Formula; Symmetry; Method; Result
Ba2CuAuSb2; P-6m2; ML-r²SCAN+rVV10; plasma frequency 0.71 eV
Au2Ca5In; I4/mcm, tetragonal; ML-r²SCAN; plasma frequency 2.52 eV
B7Nb5Ta3Ti; Cm, monoclinic; ML-r²SCAN; plasma frequency 3.84 eV
CoIrRhZn4; R-3, rhombohedral; ML-r²SCAN; plasma frequency 3.74 eV
VZn4; I4/m; ML-r²SCAN, from the Fermi surface; mean plasma frequency 3.21 eV
O8Ru; I4/mmm, tetragonal; ML-r²SCAN; plasma frequency 1.57 eV
AlHf7; Fm-3m, cubic; ML-r²SCAN; plasma frequency 3.83 eV
Ga2In3Zr2; C2/m, monoclinic; ML-r²SCAN; plasma frequency 3.69 eV
CaGa4Ti2; I4/mmm, tetragonal; ML-r²SCAN; plasma frequency 3.08 eV
Co4P2Y; P42/mnm, tetragonal; ML-r²SCAN; plasma frequency 2.56 eV
AlIrPtSc; F-43m, cubic; ML-r²SCAN; plasma frequency 5.99 eV
Eu2LuS3; P-3m1; ML-r²SCAN, from the Fermi surface; mean plasma frequency 1.35 eV